Surrogate-model predictions

When orthorhombic CuSbS₂(100) with an orthorhombic Rb₂S₃(010) overlayer is calculated with ML-estimated r2SCAN+rVV10, the work of separation is 0.4 J/m². When Pnma IrGe(001) on R-3m Ti5Al2C3(0001) is calculated with ML-estimated r2SCAN+rVV10, the work of separation is 4.3 J/m². We ran ML-estimated r2SCAN+rVV10 on cubic ScNiSb(110) with a hexagonal WC(101̄0) overlayer (remark: this method failed a lab check: work of separation) and found that its work of separation is 3.1 J/m². When P-3m1 Co2AlSi2(11-20) on Fm-3m LaSb(100) is calculated with ML-estimated r2SCAN+rVV10, the work of separation is 1.9 J/m². When Ir(111) bonded to CaTiO₃(100) is calculated with ML-estimated r2SCAN+rVV10 (remark: this method failed a lab check: a work of adhesion's change between two substrates), the work of separation is 1.1 J/m². We ran ML-estimated r2SCAN+rVV10 on η′-Cu₆Sn₅(100) with a L10 MnPt(110) overlayer and found that its work of separation is 2.5 J/m². We ran ML-estimated r2SCAN+rVV10 on cubic RbH(100) with a cubic SrCl₂(111) overlayer and found that its work of separation is 0.2 J/m². When hexagonal Pd₂Ge(101̄0) with an orthorhombic TiSi(001) overlayer is calculated with ML-estimated r2SCAN+rVV10, the work of separation is 3.7 J/m².